Surrogate-model predictions

1. monoclinic HfO2, Al substituting for Hf next to an O interstitial: ML-predicted HSE06 defect-pair binding energy for Al_Hf(0) + O_i(+2) → Al_Hf–O_i(+2) 1.24 eV